# Approximate values from a learned model for materials that may not exist (not first-principles results)

Formula; Space group; Case; Functional; Remark; Result
ScAlO3; Pna2_1; C_O center; ML-DFT-HSE06; further charges may be stable; charge-state transition level (0/+1) referenced to the VBM 3.2 eV
melt-quenched amorphous Ga14Ge18S68; -; -; ML-r2SCAN+D3; a learned potential made the glass; estimated gap without tail states 2.1 eV